Estimates from a network trained on simulations for possibly hypothetical materials (not simulated directly)

rhombohedral IrBO3 (R-3c), (10-14) facet by ML-DFT-r2SCAN -> VBM depth below vacuum 5.81 eV
tetragonal potassium beryllium tin sulfide K2BeSnS4 (I-42m), (110) facet by ML-DFT-r2SCAN -> VBM depth below vacuum 3.77 eV
monoclinic gallium palladium sulfide Ga2PdS4 (C2/m), (010) facet by ML-r2SCAN+rVV10 -> VBM depth below vacuum 5.75 eV
tetragonal ordered Mg0.2Cd0.8O (I-4), (301) facet by ML-r2SCAN+rVV10 -> VBM depth below vacuum 5.83 eV
tetragonal ordered In0.75Al0.25As (I-42m), (110) facet by ML-DFT-r2SCAN -> VBM depth below vacuum 5.28 eV
tetragonal Zn3SeS2 (I-4m2), (001) facet by ML-DFT-r2SCAN -> VBM depth below vacuum 5.90 eV
monoclinic cadmium zirconium oxide Cd2Zr3O8 (C2/m), (51-1) facet by ML-DFT-r2SCAN -> VBM depth below vacuum 6.81 eV
trigonal zinc sulfide (ZnS) (P3_221), (01-12) facet by ML-r2SCAN+rVV10 -> VBM depth below vacuum 6.24 eV